Estimated by a model fitted to DFT

Q: What does estimated HSE06 give for Na on the Ga sublattice immediately neighbouring the C-on-Ga substitution in monoclinic Ga2O3?
A: The complex binding energy, C_Ga(+1) + Na_Ga(0) → C_Ga–Na_Ga(+1) is 1.42 eV.

Q: What does ML-HSE06 give for Cl substituting for P next to a Fe interstitial in zinc-blende GaP?
A: The binding energy (Fermi level at mid-gap) is 0.18 eV.

Task: estimate the ML-estimated HSE06 result for the Ca_Si-Ti_Si pair in β-Si3N4.
Answer: neutral complex dissociation energy 0.59 eV

Q: What does estimated HSE06 give for the Fe_Al-O_i complex in wurtzite AlN [P63mc]?
A: The defect-pair binding energy for Fe_Al(0) + O_i(+1) → Fe_Al–O_i(+1) is 0.51 eV.

Q: What does surrogate HSE06 give for N on P's site next to a vacancy of In in zinc-blende InP (remark: shallow levels aren't counted)?
A: The ε(+1/0) − E_V is 0.12 eV.

Q: What does surrogate HSE06 give for a Be atom at an interstitial site beside substitutional Sc on the Ga sublattice in In0.5Ga0.5As, with In and Ga in alternate (001) planes (the real alloy is mostly random)?
A: The charge-neutral pair binding energy is 0.17 eV.

Q: What does ML-predicted HSE06 give for a nearest-neighbor pair of germanium at a silicon site and substitutional beryllium on the silicon sublattice in beta-SiC (remark: shallow levels aren't counted)?
A: The -1/-2 ionization level above the VBM is 1.29 eV.

Task: estimate the surrogate HSE06 result for As substituting Si and migrating via a Si vacancy, q = +1 in silicon.
Answer: diffusion barrier 1.44 eV

Task: estimate the surrogate HSE06 result for P_O–V_O pair in the -1 charge state in rutile TiO2.
Answer: migration barrier 2.58 eV

Task: estimate the estimated HSE06 result for B on Mo's site next to N on S's site in 2H-MoS2 [P63/mmc] (remark: shallow levels aren't counted).
Answer: location of ε(0/-1) above the valence band edge 0.37 eV

Task: estimate the surrogate HSE06 result for Fe on Si's site next to interstitial Na in α-quartz SiO2 (remark: shallow levels aren't counted).
Answer: transition level for 0/-2 relative to the VBM 7.31 eV

Q: What does surrogate HSE06 give for a nearest-neighbor pair of yttrium on the zirconium site and a Sb_Zr substitution in HfZrO4 [Pc] (an ordered alloy) (remark: shallow levels aren't counted)?
A: The CBM-referenced depth of ε(+1/0) is 5.1 eV.

Task: estimate the ML-HSE06 result for Be on Ga's site next to Ti on In's site in crystalline InGaZnO4, with Ga and Zn ordered in rows.
Answer: binding energy, neutral complex from neutral partners 2.55 eV

Task: estimate the ML-predicted HSE06 result for the nearest-neighbour pair of an interstitial K atom and Ge at a site normally held by Be in wurtzite BeO [P63mc].
Answer: complex binding energy with E_F at the conduction band's bottom 2.08 eV

Q: What does ML-r2SCAN give for diffusing Pt interstitials with charge 0 in rutile GeO2?
A: The migration energy is 0.8 eV.

Task: estimate the ML-predicted HSE06 result for Ga occupying one O site and Br occupying one O site side by side in bixbyite Sc2O3 (remark: shallow levels aren't counted).
Answer: -3/-4 thermodynamic level (from VBM) 5.68 eV

Q: What does ML-estimated r2SCAN give for Hf on interstitial sites in the 0 charge state in zinc-blende GaAs?
A: The rate-limiting migration barrier is 1.66 eV.

Q: What does estimated r2SCAN give for B on the Ti site paired with a Ti vacancy in Ti (hcp)?
A: The migration barrier is 1.17 eV.

Task: estimate the ML-predicted HSE06 result for a nearest-neighbor pair of a Co atom at an interstitial site and Mg replacing a C atom in cubic diamond (C) (remark: shallow levels aren't counted).
Answer: (+1/0) level measured from the valence band maximum 1.6 eV

Task: estimate the ML-estimated HSE06 result for Cu occupying one Zn site paired with Sr occupying one Zn site at nearest-neighbour distance in wurtzite ZnO.
Answer: binding energy of the complex formed via Cu_Zn(0) + Sr_Zn(0) → Cu_Zn–Sr_Zn(0) 0.11 eV

Q: What does estimated HSE06 give for the Mg_Sn-Fe_i pair in rutile SnO2 [P42/mnm]?
A: The pair binding energy (Mg_Sn(-2) + Fe_i(+2) → Mg_Sn–Fe_i(0)) is 2.78 eV.

Task: estimate the ML-predicted r2SCAN result for K hopping via vacancies in GaN [P63mc] (wurtzite, on Ga's site, paired with a vacancy of Ga, charge -5).
Answer: migration barrier 2.51 eV

Task: estimate the ML-estimated HSE06 result for a vacancy on the O sublattice directly beside Ca at a site normally held by La in hexagonal La2O3 [P-3m1] (remark: shallow levels aren't counted).
Answer: ε(+1/0) referenced to the valence band edge 3.97 eV

Task: estimate the ML-HSE06 result for La migration by the interstitial mechanism in YF3 [Pnma] (orthorhombic, charge +3).
Answer: diffusion barrier 2.13 eV

Task: estimate the ML-estimated r2SCAN result for diffusing Ag interstitials in the +2 charge state in HfSiO4 (zircon-type).
Answer: long-range migration barrier 0.29 eV

Q: What does ML-predicted r2SCAN give for In interstitial [+3] in HfO2 [Pca21] (polar orthorhombic)?
A: The migration barrier is 2.11 eV.

Q: What does surrogate r2SCAN give for Ta(i), q = +3 in SiGe [F-43m] (ordered zinc-blende)?
A: The migration barrier is 1.88 eV.

Task: estimate the ML-predicted HSE06 result for the B_N-W_B pair in cubic BN.
Answer: binding energy (positive if they attract) (B_N(-2) + W_B(+1) → B_N–W_B(-1)) 3.76 eV

Q: What does ML-predicted HSE06 give for an extra Fe atom between lattice sites directly beside the Mg_Al substitutional defect in α-Al2O3?
A: The binding energy in the neutral charge state is 5.02 eV.

Task: estimate the ML-r2SCAN result for Cu_C–V_C pair in TiC (rock-salt).
Answer: kinetic barrier to long-range diffusion 4.23 eV

Q: What does ML-predicted HSE06 give for Cu in place of one Mg atom beside an Al atom occupying a Mg site in rock-salt MgO?
A: The binding energy at E_F = mid-gap is 0.11 eV.

Q: What does ML-predicted HSE06 give for the Ni interstitial next to B substituting for Si in zircon-type ZrSiO4 (remark: shallow levels aren't counted)?
A: The transition level for 0/-1 relative to the VBM is 4.25 eV.